# A fitted model's guesses (not first-principles results)

Compound; Symmetry; System; Theory; Remark; Result
interface of CaGeO₃ with BiAl₀.₅Ga₀.₅O₃ (substrate: AgNbO₃(001)); -; -; an ML model of a dielectric-dependent hybrid + spin-orbit coupling; this method failed a lab check; conduction band step from CaGeO₃ to BiAl₀.₅Ga₀.₅O₃ 0.30 eV
BeSSe (100); P2₁3, cubic; -; ML-r2SCAN+rVV10; -; specific surface energy 0.31 J/m^2
As₃₂Mg₁₅NiSi₁₆; P2, monoclinic; -; ML-r²SCAN; -; G 31.5 GPa
amorphous Mo₀.₅₇B₀.₄₃ (2.417 g/cc); -; -; ML-r2SCAN+rVV10; a learned potential made the glass; formation energy E_f 0.06 eV per atom
O₃SeSr; Pnma, orthorhombic; -; ML-r²SCAN; -; effective mass of holes 2.80 m_0
BaSn₃Zn₂ (11-21); P6/mmm, hexagonal; -; ML-r2SCAN+rVV10; -; specific surface energy 0.55 J/m^2
amorphous silicon zirconium scandium oxynitride (Si₀.₇₈Zr₀.₁₇Sc₀.₀₅O₁.₆₄N₀.₂₂₄); -; -; an ML model of a learned potential; -; mass per unit volume 2.81 g cm⁻³
monolayer GaS on Ir(111); -; -; ML-r2SCAN+rVV10 with HSE06 band edges; this method failed a lab check; electron barrier height 0.92 eV
Li₈O₆Si; P6₃cm, hexagonal; -; ML-r²SCAN; -; me* 0.65 m_0
Cu₉Nb₄O₂₄Ta₈; P1, triclinic; -; ML-r2SCAN+U; -; heat of formation -2.17 eV per atom
CaO₆RaTc₂; P4/mmm, tetragonal; -; ML-HSE06; -; heat of formation -2.17 eV per atom
Y₃Os in contact with a-SiO₂; -; -; ML-r²SCAN; "a learned potential made the glass; this method failed a lab check"; effective work function 3.15 eV
Im-3m Li (110)/Pm-3m SrTl (110) stack; -; -; ML-r2SCAN+rVV10; this method failed a lab check; work per unit area to separate the interface into two free surfaces 1.15 J/m^2
Pd (111)/1L Bi₂Se₃ junction; -; -; ML-r2SCAN+rVV10; -; rigid work of separation 1.56 J/m^2
Ag₄Fe₂LaScSn₄; P3m1, trigonal; -; ML-r²SCAN; -; heat of formation -0.19 eV per atom
Al₅Co₅IrRh; Imma, orthorhombic; -; ML-r²SCAN; -; bulk modulus B 197 GPa
AlSn₃Ti₅; Pnma, orthorhombic; -; ML-PBEsol; -; estimated band-gap energy 0.00 eV
interface of Ba₀.₅Pb₀.₅SnO₃ with NaSbO₃ (substrate: PbSnO₃(001)); -; -; an ML model of a dielectric-dependent hybrid + spin-orbit coupling; this method failed a lab check; conduction band step from Ba₀.₅Pb₀.₅SnO₃ to NaSbO₃ -1.06 eV
amorphous Te₀.₄₃Ge₀.₂₆Se₀.₁₇Sb₀.₁₄; -; -; ML-r2SCAN+rVV10; a learned potential made the glass; density (d) 5.35 g cm⁻³
Hf5N2; C2/c; (111) surface; ML-r2SCAN+rVV10; -; vacuum work function 3.45 eV
P₂Sr₃; Pnma, orthorhombic; temperature: 300; ML-r²SCAN; -; direction-averaged phonon thermal conductivity of the isotopically pure crystal at 300 K from the Boltzmann transport equation with r2SCAN 1.79 W m⁻¹ K⁻¹
P-3m1 SnSe2(0001) on P4/mmm K2PdCl4(001); -; -; ML-r2SCAN+rVV10 with HSE06 band edges; -; valence band step from K₂PdCl₄ to SnSe₂ -0.29 eV
MgSiO3; C2/c; P on Si's site; ML-r2SCAN with HSE06 band edges; further charges may be stable; transition level ε(0/+) measured from the VBM 5.02 eV
La₂MnNiO₆; C2/m, monoclinic; -; ML-r2SCAN+U; -; bulk modulus B 175 GPa